Surrogate-model predictions

According to ML-estimated hybrid DFT (HSE06), a beryllium atom occupying a scandium lattice site adjacent to a magnesium atom occupying a scandium lattice site in cubic scandium(III) oxide has a pairing energy ((Be_Sc–Mg_Sc)⁻² formed from Be_Sc⁻¹ + Mg_Sc⁻¹, positive = bound) of -0.1 eV.
At the ML-estimated hybrid DFT (HSE06) level, Mg on Ti's site next to Mo on Ti's site in anatase TiO2 (I41/amd) shows a pairing energy (Fermi energy at mid-gap, positive = bound) of 0.52 eV.